Neural-network predictions for known or invented materials (not simulated directly):

formula & method & free energy change per solute atom on segregation from the bulk to grain boundaries [eV] \\
\hline
Zn dissolved in Ag at 400 K & ML-r2SCAN & -0.13 \\
Pb dissolved in Pt at 600 K & ML-r2SCAN & -0.58 \\
Zr dissolved in Al at 500 K & ML-r2SCAN & -0.45 \\
Pd in W at 750 K & ML-r2SCAN & -1.48 \\